Crystal & Symmetry & Theory & Predicted band gap [eV] \\
\hline
KMnZrF7 & Cmcm & ML-r2SCAN+U & 4.71 \\
triclinic Y$_{2}$HfO$_{5}$ & #2 & ML-r2SCAN & 4.51 \\
tetragonal HfV$_{4}$C$_{4}$O & #139 & ML-r2SCAN & 0.00 \\
rhombohedral NH$_{4}$PbCl$_{3}$ & #146 & ML-r2SCAN & 3.18 \\
tetragonal NaGeH$_{3}$ & #83 & ML-r2SCANh & 3.05 \\
orthorhombic Al$_{9}$Cr$_{2}$Ag$_{9}$Te$_{12}$P$_{16}$ & #38 & ML-r2SCAN & 0.00 \\
cubic CaNiRuP & #216 & ML-r2SCAN & 0.00 \\
tetragonal Sr$_{3}$SnTe$_{4}$ & #123 & ML-r2SCAN+rVV10 & 1.04 \\